Sc$_{6}$CN$_{2}$ (space group C2/m) was studied in ML-DFT-HSE06, where its estimated E$_{gap}$ equals 0.00 eV. SnGe$_{4}$Te$_{5}$ (space group R3m) was studied in ML-DFT-HSE06, where its estimated E$_{gap}$ equals 0.57 eV. Within ML-DD-r2SCANH with spin-orbit coupling, Sn$_{3}$Se$_{2}$O (space group Pnma) is found to have an estimated E$_{gap}$ of 1.19 eV. Within ML-DFT-HSE06, BaAl$_{2}$(RuO$_{3}$)$_{2}$(OH)$_{4}$·3H$_{2}$O (space group P-1) is found to have an estimated E$_{gap}$ of 2.42 eV. Within ML-DFT-HSE06, K$_{2}$InH$_{5}$ (space group P4/mmm) is found to have an estimated E$_{gap}$ of 2.30 eV. Within ML-DFT-HSE06, Sr$_{3}$NbFeBiO$_{9}$ (space group I4/mmm) is found to have an estimated E$_{gap}$ of 0.00 eV. Ag14Hg7RuTi6O28 (space group C2) was studied in ML-DFT-HSE06, where its estimated E$_{gap}$ equals 1.39 eV. Within ML-DFT-HSE06, BiCu$_{3}$SnS$_{4}$ (space group Pc) is found to have an estimated E$_{gap}$ of 1.20 eV.